Approximate values: calculated results with some random noise added.

Entry for Tl substituting for Ge or Si at the Si0.5Ge0.5/Si(111) heterointerface (1.95·10¹⁴ at./cm²) (remark: the alloy is an ordered stand-in): approximate hybrid DFT (HSE06) energy of segregation to the interface from within Si0.5Ge0.5 = 0.1 eV.
Estimated energy of segregation to the interface from within Al0.25Ga0.75As for Mn replacing Al or Ga at the interface of Al0.25Ga0.75As grown on GaAs(001) (1.56·10¹⁴ at./cm²) (approximate hybrid DFT (HSE06)): about 0.0 eV.
The approximate hybrid DFT (HSE06) value of the segregation energy relative to bulk silicon for interstitial Br at the Si0.5Ge0.5/Si(111) interface (1.95·10¹⁴ at./cm²) (remark: another sort of site lies lower; the alloy is an ordered stand-in) is -0.3 eV.
System: Te in place of As at the interface of Al0.25Ga0.75As on GaAs(001) (1.56×10¹⁴ per cm²); functional: approximate hybrid DFT (HSE06); energy of segregation to the interface from within GaAs: -0.1 eV.
This section concerns interstitial Cu at the Si0.5Ge0.5/Ge(001) interface (0.78·10¹⁴ at./cm²) (remark: another sort of site lies lower; the alloy is an ordered stand-in), whose segregation energy relative to bulk germanium in approximate DFT (r2SCAN) is about -0.41 eV.
In the case of the In0.5Al0.5As/InP(001) heterojunction with an interfacial F interstitial (1.43·10¹⁴ at./cm²), the energy of segregation to the interface from within InP from approximate hybrid DFT (HSE06) is about -0.74 eV.
Result for interstitial Na at the Si0.5Ge0.5/Si(110) interface (1.19·10¹⁴ at./cm²) (remark: the alloy is an ordered stand-in), approximate hybrid DFT (HSE06) level, segregation energy relative to bulk silicon: about -0.24 eV.
With the approximate DFT (r2SCAN) functional, the segregation energy relative to bulk silicon for S substituting for Ge or Si at the Si0.5Ge0.5/Si(001) heterointerface (1.69·10¹⁴ at./cm²) (remark: the alloy is an ordered stand-in) works out to about -0.04 eV.
The approximate DFT (r2SCAN) prediction for the energy of segregation to the interface from within In0.5Ga0.5As of Se in place of As at the interface of In0.5Al0.5As on In0.5Ga0.5As(001) (0.72×10¹⁴ per cm²) is about 0.16 eV.
For a system consisting of interstitial Cu at the Si0.5Ge0.5/Ge(001) interface (1.55·10¹⁴ at./cm²) (remark: another sort of site lies lower; the alloy is an ordered stand-in), the approximate hybrid DFT (HSE06) energy of segregation to the interface from within Si0.5Ge0.5 is about -0.03 eV.
Our approximate DFT (r2SCAN) estimate of the energy of segregation to the interface from within In0.25Ga0.75As for Te in place of As at the interface of In0.25Ga0.75As on GaAs(001) (1.56×10¹⁴ per cm²) is 0.03 eV.
For O_As at the Al0.5Ga0.5As/GaAs(001) interface (0.78·10¹⁴ at./cm²), we find the approximate DFT (r2SCAN) energy of segregation to the interface from within GaAs to be -1.14 eV.
Approximate DFT (r2SCAN) predicts the energy of segregation to the interface from within Si0.5Ge0.5 for the Si0.5Ge0.5/Ge(001) heterojunction with an interfacial Ge or Si atom replaced by Be (0.78·10¹⁴ at./cm²) (remark: the alloy is an ordered stand-in) to be about -0.41 eV.
For Mg substituting for Ge or Si at the Si0.75Ge0.25/Si(110) heterointerface (1.19·10¹⁴ at./cm²) (remark: another sort of site lies lower; the alloy is an ordered stand-in), approximate hybrid DFT (HSE06) gives the energy of segregation to the interface from within Si0.75Ge0.25 as about 0.00 eV.
The approximate DFT (r2SCAN) prediction for the segregation energy relative to bulk silicon of H in an interfacial interstitial site of the Ge-on-Si(110) heterostructure (1.59·10¹⁴ at./cm²) is about 0.06 eV.
With approximate DFT (r2SCAN), the energy of segregation to the interface from within GaN for Be replacing Al or Ga at the interface of AlN grown on GaN(0001) (2.85·10¹⁴ at./cm²) is -0.07 eV.
[approximate DFT (r2SCAN)] The energy of segregation to the interface from within Si0.5Ge0.5 for Sb substituting for Ge or Si at the Si0.5Ge0.5/Si(111) heterointerface (0.65·10¹⁴ at./cm²) (remark: the alloy is an ordered stand-in) is -0.03 eV.
For the H interstitial at the interface between the Ge layer and the underlying Si0.25Ge0.75(001) (1.59·10¹⁴ at./cm²) (remark: the alloy is an ordered stand-in), the approximate hybrid DFT (HSE06) segregation energy relative to bulk germanium is -0.1 eV.
